Estimates, from a fitted model

Columns: ML-estimated thermal conductivity λ [W/(cm K)]; ML-estimated formation enthalpy [eV per atom]; ML-estimated volume per atom V₀ [Å^3]
K0.01Cs2.99InAs2 0.0060, -0.58, 40.9
Cs₆Ge₂Te₅ 0.00495, -0.94, 45.2
CaMoS₀.₇O₃.₃ (I4₁/a, no. 88) 0.0283, -2.39, 14.80
BiAg₃Se₃ 0.00241, -0.20, 24.1
BeSiAs₂ 0.63, -0.29, 18.75
Pd₁₂Tb₂P₇ (P6₃/m, no. 176) 0.087, -0.80, 15.31
Bi₂Si₂O₇ 0.0225, -2.27, 13.88
Hg₀.₇₁Cd₀.₂₉Se 0.0097, -0.35, 28.4
Rb3Sb4P3Se6S6 0.0065, -0.55, 29.0
TbMgBi 0.0364, -0.68, 26.9
V₃BaKO₉ 0.0150, -2.61, 15.90
Si2.99Ge0.01N3.71O0.22 0.340, -1.33, 11.05
CaIr4S8 0.0493, -0.71, 17.08
ordered Na₀.₅Li₁.₅O 0.075, -1.91, 9.50
CsC2S2ClO4F6 (C2/c) 0.0093, -1.46, 17.33
YbSi₆Fe₈BO₂₇ 0.051, -2.48, 10.91
VSbOs (F4̄3m, no. 216) 0.108, -0.21, 18.07
LaCu₃P₄ 0.130, -0.56, 16.77
Si₀.₈Sn₀.₂ 0.289, 0.02, 22.5
Ce4Pd2Ir5 0.0441, -0.79, 19.03
Cd₀.₈₇Sb₄.₁₃S₇ 0.0096, -0.34, 24.2
OsMnP 0.099, -0.39, 13.07
Mg₅EuSb₄ 0.0241, -0.71, 28.3
Al₃BiCa₄O₁₀ 0.0185, -3.07, 13.72